Rough figures, taken from calculations and perturbed at random.

Q: What is the approximate hybrid DFT (HSE06) migration energy (Em) for three-dimensional transport for vanadium migration by the interstitial mechanism in Y3Al5O12 (Ia-3d, garnet, charge +2, unpaired electrons: 3)? A: about 1.4 eV.
The value we adopt for the approximate DFT (r2SCAN) Em in the (0 0 1) plane of Cl migration by the vacancy mechanism in BeO (P63mc, wurtzite, on O's site, paired with a vacancy of O, charge +3) (remark: The guest and the vacancy have formal charges of one sign, so they may repel, and be kept together only by the definition) is about 2.7 eV.
Approximate hybrid DFT (HSE06) puts the [0 0 1] migration barrier for interstitial He diffusion in rutile tin dioxide (neutral) at 0.21 eV.
The table lists the approximate DFT (r2SCAN) Em in the (0 0 1) plane for W migration by the interstitial mechanism in SnO (P4/nmm, tetragonal, charge +2, unpaired electrons: 2) (remark: The search reached its limit of time before it had tried every likely hop, so a lower path is likelier than usual; r2SCAN's barrier changed by +0.36 eV from the smaller supercell to the larger, so it may not be converged in the cell's size; If the spin changes on the way, to 0 unpaired electrons, the barrier in r2SCAN could be as low as 2.15 eV; If the spin changes on the way, to 0 unpaired electrons, the barrier in HSE06 could be as low as 2.08 eV) as 2.4 eV.
Modelling Al migration by the vacancy mechanism in TaN (P-6m2, WC-type, on Ta's site, paired with a vacancy of Ta) (remark: 2 of the search's elastic bands or relaxations gave no result, which could hide a lower path) with approximate DFT (r2SCAN), one finds that the Em in the (0 0 1) plane is 3.70 eV.
If you need the [1 0 0] migration barrier for Sn migration by the interstitial mechanism in HfO2 (Pca21, polar orthorhombic, charge 0), approximate hybrid DFT (HSE06) gives about 2.0 eV.
Next is interstitial As diffusion in rhombohedral lithium tantalate (+3 charge state), where approximate hybrid DFT (HSE06) puts the migration energy (Em) for three-dimensional transport at 2.85 eV.
System: vacancy-assisted diffusion of substitutional B on Ga sites in GaN (gallium nitride) (-3 charge state); functional: approximate hybrid DFT (HSE06); migration energy (Em) for three-dimensional transport: 2.08 eV.
The migration energy (Em) for three-dimensional transport obtained with approximate hybrid DFT (HSE06) for interstitial Ar diffusion in anatase titanium dioxide (neutral) is about 0.5 eV.
Note that the approximate hybrid DFT (HSE06) migration energy (Em) for three-dimensional transport for interstitial Ru diffusion in InP (indium phosphide) (+1 charge state, unpaired electrons: 3) (remark: The search reached its limit of time before it had tried every likely hop, so a lower path is likelier than usual) is about 0.10 eV.
At the approximate hybrid DFT (HSE06) level, the [1 0 0] migration barrier for interstitial Hf diffusion in monoclinic zirconia (+4 charge state) is about 2.2 eV.
Approximate DFT (r2SCAN) | vacancy-assisted diffusion of substitutional S on O sites in tetragonal tin monoxide (neutral) (remark: The lowest form's or the saddle's largest moves, in the smaller cell and then in HSE06, add up to over 0.8 Å, so HSE06's value is less sure) | Em in the (0 0 1) plane | 1.70 eV
The approximate hybrid DFT (HSE06) result for the Em in the (0 0 1) plane of vacancy-assisted diffusion of substitutional Mg on Al sites in corundum alumina (-4 charge state) (remark: 1 of the search's elastic bands or relaxations gave no result, which could hide a lower path; The guest and the vacancy have formal charges of one sign, so they may repel, and be kept together only by the definition) is 2.63 eV.
Entry for interstitial Zr diffusion in ordered crystalline IGZO (+4 charge state) (remark: In r2SCAN a form with the displaced host atom further from the guest, or the host further rearranged, lies up to 0.9 eV below the lowest compact form): approximate DFT (r2SCAN) [0 1 0] migration barrier = 1.50 eV.
With approximate hybrid DFT (HSE06), the [0 1 0] migration barrier for interstitial H diffusion in β-gallium oxide (+1 charge state) is 0.0 eV.
Modelling interstitial Na diffusion in CdTe (cadmium telluride) (+1 charge state) with approximate hybrid DFT (HSE06), one finds that the migration energy (Em) for three-dimensional transport is 0.43 eV.
